Estimates, from a fitted model

compound | ML-estimated melting point [K]
SeSCl2: 270
P$_{3}$Pb$_{2}$S$_{2}$: 1000
Na2H5F7: 350
LaPd2: 1600
Al$_{2}$Sc$_{4}$Mg$_{2}$S$_{11}$: 1600
TiTm$_{2}$O$_{5}$: 2300
KYbTe$_{2}$ (R$\bar{3}$m, #166): 1400
Sn$_{5}$K$_{4}$O$_{12}$ (C2/c, #15): 1700